formula	symmetry	functional	result
tetragonal Be3MgTe4	P-4m2	ML-r2SCAN+rVV10	effective mass of a hole (m*_h) 0.56 mₑ
Nd3Y3Sc6Zn2O20	Pm	ML-r2SCAN, without spin-orbit coupling, averaged at 300 K, over all directions	mean hole effective mass m_h* 1.79 mₑ
tetragonal ScRb2F5	P4/mmm	ML-DFT-r2SCAN	effective mass of a hole (m*_h) 8.1 mₑ
NaCaAs	F-43m	ML-r2SCAN+rVV10	effective mass of a hole (m*_h) 2.91 mₑ